Estimated by a model fitted to DFT

Crystal, Theory, Remark, Work of separation [J/m²]
cubic Rb2Se(110) with an orthorhombic ZrGe2(010) overlayer, ML-estimated r2SCAN+rVV10, this method failed a lab check: work of separation, 0.74